Surrogate-model predictions

When the Ca_Y-Cl_i pair in cubic Y2O3 (Ia-3) is calculated with ML-HSE06 (remark: shallow levels aren't counted), the location of ε(-1/-2) above the valence band edge is 3 eV. When a complex of C replacing a Si atom and Cu replacing a Si atom in quartz (SiO2) (P3221) is calculated with ML-estimated HSE06, the E_B (neutral) is 1.36 eV. We ran ML-estimated HSE06 on a nearest-neighbor pair of Zn replacing a Ga atom and a Mo_Ga substitution in β-Ga2O3 and found that its binding energy of the +1 complex is 0.92 eV. When the Li_Zr-H_i pair in monoclinic ZrO2 is calculated with ML-estimated HSE06 (remark: shallow levels aren't counted), the 0/-2 charge-state transition energy above the VBM is 1.5 eV. We ran ML-HSE06 on B on Al's site next to O on N's site in wurtzite AlN (P63mc) and found that its binding energy when E_F lies at the conduction band's bottom is 0.9 eV. When the nearest-neighbour configuration of substitutional Si on the W site and a single Cd atom replacing W in 2H-WSe2 is calculated with estimated HSE06 (remark: shallow levels aren't counted), the (-1/-2) level measured from the valence band maximum is 0.65 eV. When a Fe_i interstitial beside tellurium substituting for germanium in alpha-Ge is calculated with ML-predicted HSE06 (remark: shallow levels aren't counted), the +2/+1 thermodynamic level (from VBM) is 0.64 eV. When the nearest-neighbour configuration of one Sr atom in place of a host Hf atom and Al occupying one Hf site in monoclinic HfO2 (P21/c) is calculated with ML-predicted HSE06, the neutral complex dissociation energy is 1.73 eV.